| Compound | Space group | Case | Method | Remark | Result |
|---|---|---|---|---|---|
| chalcopyrite InGaAs2 (110) | - | from the bulk band edges | ML-HSE06 | - | valence band maximum below the vacuum level 5.25 eV |
| triclinic C15H8Br2O3 | P-1, triclinic | - | ML-r2SCAN+rVV10 | - | bulk modulus B 12.8 GPa |
| NiSb/ZnO(10-10) | - | - | ML-r2SCAN with HSE06 band edges | this method failed a lab check | φBn 0.13 eV |
| orthorhombic CsHBrCl | Ima2, orthorhombic | - | ML-r2SCAN+rVV10 | without LO-TO splitting | highest phonon wavenumber at q = 0 (without LO–TO splitting) 1464 1/cm |
| cubic CaSmGa4 | F-43m, cubic | - | ML-r2SCAN | - | electron-phonon resistivity at 300 K 30.1 μΩ cm |
| HoMg(100) [Pm-3m]/LaCuO2(01-12) [R-3m] | - | - | ML-r2SCAN+rVV10 with HSE06 band edges | this method failed a lab check; 4f levels left out | φBn 0.69 eV |
| monolayer Bi2Te3/Ta(110) | - | - | ML-r2SCAN+rVV10 with HSE06 band edges | this method failed a lab check | φBn -0.55 eV |
| Ga2AsSb covered by a-Y2O3 | - | - | ML-r2SCAN with hybrid band edges | a learned potential made the glass; this method failed a lab check | conduction band discontinuity (barrier for electrons) 2.16 eV |
| trigonal BaGeV2O8 | P-3, trigonal | - | ML-r2SCAN | - | effective mass of electrons 4.6 mₑ |
| amorphous Ni88P12 | - | - | ML-r2SCAN | a learned potential made the glass | mass density (ρ) 8.54 g/cm3 |
| cubic AuCuZrS3 | F-43m, cubic | - | ML-r2SCAN | - | ion-clamped dielectric constant 11.1 |
| Be3Sr on an a-HfO2 substrate | - | - | ML-r2SCAN | a learned potential made the glass | unrelaxed work of adhesion 2.57 J/m^2 |
| beta-tungsten | - | dilute solid solution of copper | ML-r2SCAN | - | dissolution energy from the elemental solute 1.23 eV |
| SiO2/HfO2 (amorphous, oxide dipole layer with W/Cs = 75/25) | - | - | ML-r2SCAN | a learned potential made the glass; this method failed a lab check; the HfO2 is largely crystalline | threshold voltage shift ΔVth -0.861 V |
| largely disordered FeMo on an a-ZrO2 substrate | - | - | ML-r2SCAN | a learned potential made the glass | unrelaxed work of adhesion 3.08 J/m^2 |
| cubic iridium | Fm-3m, cubic | dilute solid solution of scandium | ML-r2SCAN | - | dissolution energy from the elemental solute -2.41 eV |
| CsBeP | P63/mmc | (0001) surface | ML-r2SCAN | - | valence band maximum below the vacuum level 1.21 eV |
| melt-quenched amorphous Hf0.62Al0.19Ge0.12Zr0.07O1.905 | - | - | ML-r2SCAN+rVV10 | a learned potential made the glass | Young's modulus 141 GPa |
| Ag2WO4 | P-1 | interstitial H | ML-r2SCAN with HSE06 band edges | further charges may be stable | (+/0) thermodynamic transition level above the valence band edge 2.23 eV |
| monoclinic La2Pt2In | C2/c, monoclinic | neutral La vacancy defect, La-rich | ML-r2SCAN | - | defect formation energy 3.04 eV |
| BaTiF6 | R-3m | Ir on Ti's site | ML-HSE06 | further charges may be stable | (0/-) thermodynamic transition level above the valence band edge 4.26 eV |
| tetragonal tin dioxide | P4_2/mnm, tetragonal | substitutional Ni impurity at the Sn site | ML-r2SCAN with HSE06 band edges | further charges may be stable | (0/-) thermodynamic transition level above the valence band edge 1.83 eV |
| monoclinic Na5InO4 | P2_1/m, monoclinic | - | ML-r2SCAN+rVV10 | - | mean κ_lat at 300 K with no phonon–isotope scattering (r2SCAN phonon BTE) 2.85 W/mK |
| ZnTe–CdS1−xSex (x = 0.4375) heterointerface, pseudomorphic on GaSb(001) | - | - | ML-HSE06 + SOC | this method failed a lab check | barrier height for electrons going from ZnTe to CdS0.5625Se0.4375 -1.30 eV |
| PbTiO3–AgNbO3 heterointerface, pseudomorphic on GdScO3(001) | - | - | an ML model of a dielectric-dependent hybrid + SOC | this method failed a lab check | barrier height for electrons going from PbTiO3 to AgNbO3 -0.44 eV |
| GaAs1−xSbx (x = 0.5)–InAs1−xPx (x = 0.6875) heterointerface, pseudomorphic on InP(001) | - | - | ML-HSE06 + SOC | this method failed a lab check | barrier height for electrons going from GaAs0.5Sb0.5 to InAs0.3125P0.6875 -0.31 eV |
| Cr9In2Se13 | P-6c2 | - | ML-r2SCAN | - | formation enthalpy -0.72 eV per atom |
| I4/m XeIF7(001) on C2/c BiVO4(010) | - | - | ML-r2SCAN+rVV10 with HSE06 band edges | - | barrier height for holes going from XeIF7 to BiVO4 -2.61 eV |
| melt-quenched amorphous Ti0.42Zr0.22Sc0.18K0.18O1.64 | - | - | ML-r2SCAN+rVV10 | a learned potential made the glass | mass density (ρ) 4.07 g/cm3 |
| monoclinic CuTeSeCl | P2_1/c, monoclinic | - | ML-r2SCAN+rVV10 | - | estimated VBM–CBM gap 1.04 eV |
| monoclinic La3ONSe2 | C2/m, monoclinic | - | ML-r2SCAN | - | effective mass of holes 2.27 mₑ |
| Al5Mo7N14 | Cm | - | ML-r2SCAN | - | estimated VBM–CBM gap 0.00 eV |